Source of all values: a machine-learned model estimating the named method's output, not calculations or measurements. Some random noise has been added.

The estimated r²SCAN+rVV10 number for the relaxed separation energy per unit area of the Pd(001)/Pd-terminated PdCoO$_{2}$(0001) interface after the addition of boron at a dose of 8.5e14 cm^-2 (remark: this method has passed no lab check, and failed one on pairs that react) is 4.5 J/m2.
The film-substrate work of separation (including relaxation, with the impurity remaining on the surface where it is more stable) obtained with estimated r2SCAN meta-GGA for tetragonal zirconia-type HfO$_{2}$(101) covered first with 3/4 ML of oxygen and then with Re(0001) (remark: not checked against measurements) is 0.7 J/m2.
In this work, the work of separation for the Al(111)/B-terminated AlB$_{2}$(0001) interface after the addition of 2.1 atoms of nitrogen per square nanometre (remark: not checked against measurements) at the estimated r2SCAN meta-GGA level is 1.64 J/m2.
Here the relaxed work of separation for Ta(110) on ZrN(001) with phosphorus impurities at 8.6e14 cm⁻² where the two meet (remark: not checked against measurements) is given by estimated r2SCAN meta-GGA as about 1.6 J/m2.
The value we adopt for the estimated r2SCAN meta-GGA work of separation (relaxed, with the impurity staying on whichever surface gives the lower energy) of the Os(0001)/tetragonal zirconia-type HfO$_{2}$(101) stack with aluminum at a coverage of 0.57 ML between the layers (remark: not checked against measurements) is 1.7 J/m2.
If you need the film-substrate work of separation (including relaxation, with the impurity remaining on the surface where it is more stable) for an overlayer of Pd(111) on ZnWO$_{4}$(010) with silicon at an areal density of 5.8 nm^-2 at the buried interface (remark: this method failed a lab check: a work of adhesion's change between two substrates), estimated r²SCAN+rVV10 gives about 0.82 J/m2.
Within the estimated r²SCAN+rVV10 approximation, the relaxed work of separation (cost per unit area of detaching the film, with the impurity on the more favourable face) for an interface holding manganese impurities at 5.6e14 cm⁻² between Ru(0001) and B-terminated ScB$_{2}$(11$\bar{2}$1) (remark: this method has passed no lab check, and failed one on pairs that react) takes the value about 5.24 J/m2.
Using estimated r²SCAN+rVV10, we find that the interfacial work of separation for MoO$_{3}$(100) coated with Ru(0001), with 5.2e14 atoms/cm² of carbon at the boundary (remark: this method failed a lab check: a work of adhesion's change between two substrates) is 0.9 J/m2.
Checked the estimated r2SCAN meta-GGA work of separation (relaxed separated slabs minus the joined interface, per unit area, with the impurity on its preferred side) for the interface between TiN(001) and α-cristobalite-type SiO$_{2}$(001) containing 1/3 ML of oxygen (remark: not checked against measurements) and got about 1.81 J/m2.
Within the estimated r2SCAN meta-GGA approximation, the impurity-modified work of separation for the Os(0001)/C54-type TiSi$_{2}$(010) interface after the addition of 2.5 nitrogen atoms per square nanometre (remark: not checked against measurements) takes the value 3.5 J/m2.
With exchange and correlation described by estimated r²SCAN+rVV10, the film-substrate work of separation (including relaxation, with the impurity remaining on the surface where it is more stable) for tetragonal zirconia-type ZrO$_{2}$(101) coated with Cd(0001), with zirconium at 1/2 monolayer coverage at the boundary (remark: this method failed a lab check: a work of adhesion's change between two substrates) is 2.2 J/m2.
In estimated r2SCAN meta-GGA, the interfacial work of separation associated with an overlayer of Ag(111) on Ta-terminated TaB$_{2}$(0001) with fluorine at 1/2 monolayer coverage at the buried interface (remark: not checked against measurements) is 1.05 J/m2.
Here the relaxed interfacial work of separation for W(110) bonded to Ti$_{2}$N(111) with a sheet density of 5.2e14 hydrogen atoms per cm² in between (remark: this method has passed no lab check, and failed one on pairs that react) is given by estimated r²SCAN+rVV10 as 2.9 J/m2.
